Surrogate-model predictions

Zn(0001)–V-terminated SrVO3(001) interface by ML-estimated r2SCAN+rVV10 (remark: this method has passed no lab check, and failed one on pairs that react) → work of separation W_sep 0.82 J m⁻²